Rough figures, taken from calculations and perturbed at random

[approximate HSE06 hybrid DFT] sinoite (Si2N2O), F replacing O (F_O): transition level above valence band (+1/-1) = 3.84 eV
[approximate HSE06 hybrid DFT] Si, Si-vacancy-assisted migration of Si-site B, charge state -1, unpaired electrons: 2: migration barrier (in all three dimensions) = 2.29 eV
[approximate HSE06 hybrid DFT] hafnon (HfSiO4), Al replacing Si neighboring F replacing O (Al_Si–F_O): binding energy (positive if they attract) (Al_Si(-1) + F_O(+1) → Al_Si–F_O(0)) = 0.53 eV
[approximate HSE06 hybrid DFT] polar orthorhombic HfO2 in Pca2_1, orthorhombic, Sc replacing Hf neighboring Sr replacing Hf (Sc_Hf–Sr_Hf): binding energy (positive if they attract) (Sc_Hf(0) + Sr_Hf(0) → Sc_Hf–Sr_Hf(0)) = 0.99 eV
[approximate HSE06 hybrid DFT] h-BN, N-on-B antisite neighboring a H interstitial (N_B–H_i) (remark: some electrons of N_B–H_i(-3) may be the host's own; N_B–H_i(-3) may not be converged): transition level below conduction band (-2/-3) = 0.48 eV
[approximate HSE06 hybrid DFT] CuAu-type In0.5Ga0.5As, S replacing As neighboring Si replacing Ga (S_As–Si_Ga), chemically ordered alloy: binding energy (positive if they attract) (between neutral defects) = -0.54 eV
[approximate HSE06 hybrid DFT] wurtzite GaN in P63mc, Al on Ga's site next to Sc on Ga's site: binding energy (positive if they attract) (between neutral defects) = 0.54 eV
[approximate r2SCAN meta-GGA] zircon-type ZrSiO4 in I4_1/amd, tetragonal, S_i diffusion, charge state +2: migration barrier (along [0 0 1]) = 1.6 eV
[approximate HSE06 hybrid DFT] β-Si3N4 in P63/m, C on N's site next to P on Si's site (remark: some electrons of C_N–P_Si(-4) may be the host's own; C_N–P_Si(-4) may not be converged; some electrons of P_Si(-3) may be the host's own): binding energy (positive if they attract) (C_N(-1) + P_Si(-3) → C_N–P_Si(-4)) = -1.18 eV
[approximate HSE06 hybrid DFT] monoclinic ZrO2 in P2_1/c, monoclinic, N replacing O neighboring an O vacancy (N_O–V_O): transition level above valence band (+1/0) = 4.03 eV
[approximate HSE06 hybrid DFT] rhombohedral LaAlO3 in R-3c, N on O's site next to interstitial H: binding energy (positive if they attract) (N_O(-1) + H_i(+1) → N_O–H_i(0)) = 1.69 eV
[approximate r2SCAN meta-GGA] SiC in F-43m, Sb migration by the interstitial mechanism, 3C, charge +3 (remark: r2SCAN's barrier changed by -0.59 eV from the smaller supercell to the larger, so it may not be converged in the cell's size; In r2SCAN a form with the displaced host atom further from the guest, or the host further rearranged, lies up to 0.5 eV below the lowest compact form): migration barrier (in all three dimensions) = 3.32 eV
[approximate HSE06 hybrid DFT] ordered Hf0.5Zr0.5O2 in Pc, monoclinic, N replacing O neighboring Y replacing Zr (N_O–Y_Zr), chemically ordered alloy: binding energy (positive if they attract) (N_O(+2) + Y_Zr(-1) → N_O–Y_Zr(+1)) = 0.42 eV
[approximate HSE06 hybrid DFT] α-quartz GeO2 in P3_121, trigonal, N replacing O neighboring N replacing O (N_O–N_O) (remark: the host may rearrange around N_O–N_O(+2); the host may rearrange around N_O(+2)): binding energy (positive if they attract) (Fermi level at the host's own trapped hole's level) = 1.09 eV
[approximate HSE06 hybrid DFT] 2H-WS2, Cl replacing S neighboring a H interstitial (Cl_S–H_i): binding energy (positive if they attract) (Cl_S(+1) + H_i(+1) → Cl_S–H_i(+2)) = -0.27 eV
[approximate HSE06 hybrid DFT] bixbyite In2O3 in Ia-3, Sn on In's site next to W on In's site: binding energy (positive if they attract) (Fermi level at the conduction band's bottom) = -0.36 eV
[approximate HSE06 hybrid DFT] GaAs, C replacing As neighboring an As vacancy (C_As–V_As): transition level above valence band (0/-2) = 0.64 eV
[approximate r2SCAN meta-GGA] zinc-blende BAs in F-43m, cubic, Ta_i diffusion, charge state +1: migration barrier (in all three dimensions) = 2.98 eV
[approximate HSE06 hybrid DFT] α-quartz SiO2, Mg replacing Si neighboring N replacing O (Mg_Si–N_O) (remark: Mg_Si–N_O can rearrange into a lower defect; the host may rearrange around Mg_Si(0)): binding energy (positive if they attract) (Mg_Si(0) + N_O(0) → Mg_Si–N_O(0)) = 3.06 eV
[approximate HSE06 hybrid DFT] zinc-blende ZnS in F-43m, cubic, Cl replacing S neighboring a H interstitial (Cl_S–H_i): binding energy (positive if they attract) (Cl_S(+1) + H_i(-1) → Cl_S–H_i(0)) = 1.28 eV
[approximate r2SCAN meta-GGA] WSe2 in P63/mmc, Zn migration by the interstitial mechanism, bulk 2H, charge +2: migration barrier (within the (0 0 1) plane) = 0.37 eV
[approximate r2SCAN meta-GGA] hcp Ti in P6_3/mmc, hexagonal, Ti-vacancy-assisted migration of Ti-site Ni: migration barrier (within the (0 0 1) plane) = 0.74 eV
[approximate HSE06 hybrid DFT] C in Fd-3m, Mg on C's site next to O on C's site: binding energy (positive if they attract) (Mg_C(0) + O_C(+1) → Mg_C–O_C(+1)) = 4.79 eV
[approximate HSE06 hybrid DFT] AlN, S replacing N neighboring S replacing N (S_N–S_N): binding energy (positive if they attract) (S_N(0) + S_N(+1) → S_N–S_N(+1)) = -0.18 eV
[approximate HSE06 hybrid DFT] monoclinic Ga2O3, Al replacing Ga neighboring Li replacing Ga (Al_Ga–Li_Ga): binding energy (positive if they attract) (Fermi level at the conduction band's bottom) = -0.09 eV
[approximate HSE06 hybrid DFT] alpha-Al2O3 in R-3c, rhombohedral, Si replacing Al neighboring an Al vacancy (Si_Al–V_Al) (remark: Si_Al–v_Al(-4) may not be converged; Si_Al–v_Al can rearrange into a lower defect): transition level above valence band (-2/-4) = 7.82 eV
[approximate r2SCAN meta-GGA] garnet Y3Al5O12 in Ia-3d, cubic, Mg_i diffusion, charge state +2: migration barrier (in all three dimensions) = 0.81 eV
[approximate HSE06 hybrid DFT] tetragonal SrTiO3 in I4/mcm, tetragonal, Zr_i diffusion, charge state +4: migration barrier (in all three dimensions) = 2.79 eV
[approximate r2SCAN meta-GGA] GaSb, H_i diffusion, charge state +1: migration barrier (in all three dimensions) = 0.23 eV
[approximate HSE06 hybrid DFT] cubic Y2O3 in Ia-3, N on O's site next to Si on Y's site: binding energy (positive if they attract) (N_O(-1) + Si_Y(-1) → N_O–Si_Y(-2)) = 0.46 eV
[approximate HSE06 hybrid DFT] rutile SnO2 in P4_2/mnm, tetragonal, N replacing O neighboring Nb replacing Sn (N_O–Nb_Sn): transition level above valence band (+1/0) = 1.38 eV
[approximate HSE06 hybrid DFT] ZnO, Zn vacancy neighboring a H interstitial (V_Zn–H_i): binding energy (positive if they attract) (v_Zn(0) + H_i(+1) → v_Zn–H_i(+1)) = 1.73 eV